Rough figures, taken from calculations and perturbed at random

monoclinic ordered Hf₀.₅Zr₀.₅O₂ (Pc), Al_Hf-Al_Hf, ordered alloy; approximate HSE06 (remark: the host may rearrange around Al_Hf–Al_Hf(0)); pairing energy (energy cost of separating the pair) for (Al_Hf–Al_Hf)⁰ from Al_Hf⁰ + Al_Hf⁰: 1.47 eV
4H-carborundum, V_C-V_C; approximate HSE06; (2+/+) defect level above the top of the valence band: 1.18 eV
gallium mononitride (GaN), Hᵢ-Li_Ga; approximate HSE06; (0/-) defect level above the top of the valence band: 0.41 eV
hexagonal La2O3 (P-3m1), Hf on La's site next to Zr on La's site; approximate HSE06; pairing energy (energy cost of separating the pair) for (Hf_La–Zr_La)²⁻ from Hf_La⁻ + Zr_La⁻: 0.29 eV
monoclinic gallium sesquioxide, Zn_Ga-Zn_Ga; approximate HSE06; (0/-) defect level above the top of the valence band: 1.49 eV
tetragonal zirconium(IV) silicate (ZrSiO₄) (I4₁/amd), Sᵢ diffusion, zircon-type, 2+ charge state; approximate HSE06; migration energy (Em) parallel to [0 0 1]: 1.9 eV
elemental silicon (Si), In_Si-Au_Si; approximate HSE06; pairing energy (energy cost of separating the pair) for neutral pair from neutral constituents: 1.42 eV
baddeleyite-type hafnium(IV) oxide, Cuᵢ-Ca_Hf; approximate HSE06; pairing energy (energy cost of separating the pair) for (Ca_Hf–Cuᵢ)⁻ from Ca_Hf²⁻ + Cuᵢ⁺: 0.87 eV
cubic carbon (C) (Fd3̄m), Sn_C-Be_C; approximate HSE06; pairing energy (energy cost of separating the pair) for (Be_C–Sn_C)⁺ from Be_C⁺ + Sn_C⁰: 6.07 eV
tetragonal rutile tin(IV) oxide, Zn_Sn-Ga_Sn; approximate HSE06; pairing energy (energy cost of separating the pair) for EF at the CBM: -0.57 eV
α-Al2O3 (R-3c), Mg on Al's site next to a vacancy of Al; approximate HSE06 (remark: Mg_Al–v_Al can rearrange into a lower defect); (2-/3-) defect level above the top of the valence band: 1.86 eV
aluminium nitride (AlN), Hᵢ-V_N; approximate HSE06 (remark: the atom fills the vacancy); pairing energy (energy cost of separating the pair) for (V_N–Hᵢ)²⁺ from V_N⁺ + Hᵢ⁺: 1.23 eV
monoclinic zirconium(IV) oxide, V_O-Cl_O; approximate HSE06; pairing energy (energy cost of separating the pair) for (Cl_O–V_O)³⁺ from Cl_O⁺ + V_O²⁺: 0.78 eV
tetragonal strontium titanium trioxide (SrTiO₃) (I4/mcm), Alᵢ diffusion, tetragonal, 3+ charge state; approximate HSE06; migration barrier in all three dimensions: 0.06 eV
wurtzite ZnO (P63mc), N on O's site next to N on O's site; approximate HSE06 (remark: the host may rearrange around N_O–N_O(+3)); (3+/2+) defect level above the top of the valence band: 0.99 eV
zinc-blende GaAs (F-43m), O on As's site next to a vacancy of As; approximate HSE06 (remark: the host may rearrange around O_As–v_As(+2); O_As–v_As can rearrange into a lower defect; v_As can rearrange into a lower defect); pairing energy (energy cost of separating the pair) for (O_As–V_As)²⁺ from O_As⁺ + V_As⁺: -0.02 eV
hexagonal boron nitride (BN) (P6₃/mmc), Oᵢ diffusion, hexagonal, neutral charge state; approximate HSE06; migration barrier in the (0 0 1) plane: 0.53 eV
TiSi2 (Fddd), C migration by the interstitial mechanism, C54; approximate r2SCAN; migration energy (Em) parallel to [1 0 0]: 0.94 eV
cubic scandium sesquioxide (Ia3̄), Zr_Sc-Mg_Sc; approximate HSE06; pairing energy (energy cost of separating the pair) for (Mg_Sc–Zr_Sc)²⁻ from Mg_Sc⁻ + Zr_Sc⁻: -0.05 eV
magnesium monoxide (MgO), Sc_Mg-B_Mg; approximate HSE06 (remark: B_Mg–Sc_Mg(-2) has rearranged away from the named sites); (-/2-) defect level above the top of the valence band: 6.37 eV
rhombohedral yttrium oxide fluoride (YOF) (R3̄m), Beᵢ diffusion, rhombohedral, 2+ charge state; approximate r2SCAN; migration barrier in the (0 0 1) plane: 0.52 eV
CoSi2 (Fm-3m), Pt migration by the vacancy mechanism, fluorite-type, on Co's site, paired with a vacancy of Co; approximate r2SCAN; migration barrier in all three dimensions: 2.99 eV
molybdenite (moly disulfide) (P6₃/mmc), W_Mo-F_S; approximate HSE06; pairing energy (energy cost of separating the pair) for EF at the CBM: -0.22 eV
indium monophosphide (InP), S_P-O_P; approximate HSE06 (remark: the host may rearrange around O_P–S_P(0)); pairing energy (energy cost of separating the pair) for neutral pair from neutral constituents: -0.19 eV